Q: What does ML-r²SCAN+rVV10 with HSE06 band edges give for monolayer WSSe (S side down) on Cu(110) (remark: this method failed a lab check)?
A: The electron barrier is 0.4 eV.